All results below come from a machine-learned surrogate that estimates what the named method would give; none is a calculation or measurement. Some random noise has been added.

Here the association energy (positive means attraction) for neutral defects for the complex formed by substitutional rhenium on the indium site and substitutional scandium on the indium site in ZB indium(III) phosphide is given by ML-hybrid DFT (HSE06) as 0.4 eV.
The ML-hybrid DFT (HSE06) prediction for the E<sub>b</sub> (energy released on pairing) for neutral defects of substitutional hydrogen on the nitrogen site neighboring a native aluminum interstitial in AlN is 1.41 eV.
ML-DFT (r2SCAN) puts the interfacial work of separation (both surfaces relaxed, impurity retained by the one that binds it more strongly) for Mo(110) on N-terminated Ta2N(11-21) with 1.2e15 manganese atoms per square centimetre between them (remark: not checked against measurements) at 3.8 J/m^2.
In the case of a silver atom occupying a molybdenum lattice site paired with silver at an interstitial site in molybdenite (molybdenum(IV) sulfide) (P63/mmc, #194), the binding energy of the complex (energy released on pairing) for neutral defects from ML-hybrid DFT (HSE06) is 1.22 eV.
In this work, the E_bind (neutral pair from neutral constituents, > 0 is attractive) for Mg on Ge's site next to Se on Ge's site in zinc-blende SiGe (F-43m, an ordered alloy) at the ML-hybrid DFT (HSE06) level is 1.6 eV.
Note that the ML-DFT (r2SCAN) segregation energy (final minus initial energy as the dopant leaves the semiconductor interior for the best interface site) for an extra molybdenum atom between lattice sites sitting between the a-Hf0.6Mg0.4O1.6 film and the Si(100) surface (remark: an idealized interface; a learned potential made the glass) is about 0.1 eV.
The predicted pair binding energy (neutral pair from neutral constituents, isolated defects minus complex) for a substitutional Al atom adjacent to a substitutional Na atom in diamond cubic Si (#227), using ML-hybrid DFT (HSE06), is 1.3 eV.
Within the ML-hybrid DFT (HSE06) approximation, the complex binding energy (neutral pair from neutral constituents, energy cost of separating the pair) for Cd_Al–S_O in θ-Al2O3 takes the value about 0.8 eV.
